Estimated by a model fitted to DFT

{"formula": "Hf2Ge (112)/SrPd2 (111) junction", "xc": "ML-estimated r2SCAN+rVV10", "work of separation per unit area [J m⁻²]": 3.06}
{"formula": "NdCd (100)/LaRh2 (111) junction", "xc": "ML-estimated r2SCAN+rVV10", "work of separation per unit area [J m⁻²]": 2.85}